Estimated by a model fitted to DFT

ZrHfO4 [Pc], Mg atom occupying a Hf lattice site adjacent to a vacancy on the Hf sublattice, an ordered alloy | ML-DFT-HSE06 (remark: shallow levels aren't counted) | charge-state transition level (−4/−6) referenced to the VBM 2.4 eV
4H-SiC, Zn atom occupying a C lattice site adjacent to an interstitial O atom | estimated DFT-HSE06 (remark: shallow levels aren't counted) | charge-state transition level (+1/0) referenced to the VBM 0.74 eV
cubic BAs, P atom occupying a B lattice site adjacent to a Si atom occupying an As lattice site | surrogate DFT-HSE06 (remark: shallow levels aren't counted) | charge-state transition level (+1/0) referenced to the VBM 1.53 eV
diamond-cubic Ge, substitutional Sn impurity adjacent to an interstitial F atom | estimated DFT-HSE06 (remark: shallow levels aren't counted) | charge-state transition level (+1/−1) referenced to the VBM 0.12 eV
C [Fd-3m], B on C's site next to interstitial Be | surrogate DFT-HSE06 (remark: shallow levels aren't counted) | charge-state transition level (+1/0) referenced to the VBM 0.2 eV
monoclinic Ga2O3, C atom occupying a Ga lattice site adjacent to a vacancy on the O sublattice | surrogate DFT-HSE06 (remark: shallow levels aren't counted) | charge-state transition level (+3/+1) referenced to the VBM 2.87 eV
cubic Y2O3 [Ia-3], Mo atom occupying an Y lattice site adjacent to an interstitial C atom | surrogate DFT-HSE06 (remark: shallow levels aren't counted) | charge-state transition level (+2/+1) referenced to the VBM 2.42 eV
HfO2 [Pca21], Mn on Hf's site next to Ta on Hf's site | surrogate DFT-HSE06 (remark: shallow levels aren't counted) | acceptor ionization energy (0/−1) 2.89 eV
zinc-blende SiGe, Be atom occupying a Si lattice site adjacent to a Ga atom occupying a Si lattice site, an ordered alloy | estimated DFT-HSE06 (remark: shallow levels aren't counted) | charge-state transition level (−2/−3) referenced to the VBM 0.38 eV
bixbyite In2O3, Mo atom occupying an In lattice site adjacent to an interstitial vanadium atom | ML-estimated DFT-HSE06 (remark: shallow levels aren't counted) | charge-state transition level (+2/+1) referenced to the VBM 2.29 eV
wurtzite GaN, Cu atom occupying a Ga lattice site adjacent to a Zr atom occupying a Ga lattice site | surrogate DFT-HSE06 (remark: shallow levels aren't counted) | acceptor ionization energy (0/−1) 1.27 eV
cubic Sc2O3, Se atom occupying an O lattice site adjacent to an interstitial Co atom | ML-DFT-HSE06 (remark: shallow levels aren't counted) | charge-state transition level (+5/+4) referenced to the VBM 0.8 eV
rock-salt MgO, Be atom occupying a Mg lattice site adjacent to a Ge atom occupying a Mg lattice site | ML-predicted DFT-HSE06 (remark: shallow levels aren't counted) | charge-state transition level (0/−2) referenced to the VBM 5.94 eV
monoclinic ZrO2 [P21/c], C on O's site next to interstitial vanadium (V, which isn't a vacancy) | surrogate DFT-HSE06 (remark: shallow levels aren't counted) | charge-state transition level (−1/−2) referenced to the VBM 4.87 eV
anatase TiO2 [I41/amd], W atom occupying a Ti lattice site adjacent to an interstitial F atom | ML-DFT-HSE06 (remark: shallow levels aren't counted) | acceptor ionization energy (0/−1) 3.6 eV
alpha-Al2O3, Ga atom occupying an Al lattice site adjacent to an interstitial vanadium atom | ML-predicted DFT-HSE06 (remark: shallow levels aren't counted) | acceptor ionization energy (0/−1) 6.66 eV
zinc-blende GaAs, O atom occupying an As lattice site adjacent to a Ti atom occupying a Ga lattice site | ML-predicted DFT-HSE06 (remark: shallow levels aren't counted) | charge-state transition level (+2/+1) referenced to the VBM 0.19 eV
2H-MoS2, Li atom occupying a Mo lattice site adjacent to an interstitial Cl atom | ML-predicted DFT-HSE06 (remark: shallow levels aren't counted) | acceptor ionization energy (0/−1) 0.42 eV
hexagonal La2O3 [P-3m1], Cu atom occupying a La lattice site adjacent to a Mg atom occupying a La lattice site | ML-predicted DFT-HSE06 (remark: shallow levels aren't counted) | charge-state transition level (−2/−3) referenced to the VBM 2.02 eV
w-AlN, Mn atom occupying an Al lattice site adjacent to a Sn atom occupying an Al lattice site | surrogate DFT-HSE06 (remark: shallow levels aren't counted) | charge-state transition level (+3/+2) referenced to the VBM 0.08 eV
rhombohedral LaAlO3 [R-3c], Ag on La's site next to Ca on Al's site | surrogate DFT-HSE06 (remark: shallow levels aren't counted) | acceptor ionization energy (0/−1) 0.72 eV
diamond cubic Si, interstitial Fe atom adjacent to an interstitial Li atom | estimated DFT-HSE06 (remark: shallow levels aren't counted) | charge-state transition level (+2/+1) referenced to the VBM 0.31 eV
HfSiO4 [I41/amd], B atom occupying a Si lattice site adjacent to a W atom occupying a Hf lattice site | ML-predicted DFT-HSE06 (remark: shallow levels aren't counted) | charge-state transition level (+1/0) referenced to the VBM 3.44 eV
ZnGaInO4 [P2/m], As atom occupying an O lattice site adjacent to a Lu atom occupying a Ga lattice site, an ordered alloy | ML-predicted DFT-HSE06 (remark: shallow levels aren't counted) | charge-state transition level (+5/+3) referenced to the VBM 0.84 eV